amorphous Ta18.4Si7.1Sc6.8O62.3N5.4; ML-DFT-r2SCAN (remark: a learned potential made the glass); estimated band gap (tail states included): 3.32 eV